At the ML-DFT (r2SCAN) level, MgFe3Rh4 (Pmmm) shows an orientation-averaged linear expansion coefficient α(300 K) of 9.6 10⁻⁶/K.